Estimated by a model fitted to DFT

ML-predicted r2SCAN+rVV10 gives cubic LaH2(111)/orthorhombic NiGe(001) a work per unit area to separate the interface into two free surfaces of 1.97 J/m^2. ML-predicted r2SCAN+rVV10 predicts that hexagonal WN(10-10)/rhombohedral NaBiO3(0001) (remark: this method failed a lab check: work of separation) has a work per unit area to separate the interface into two free surfaces of 0.37 J/m^2.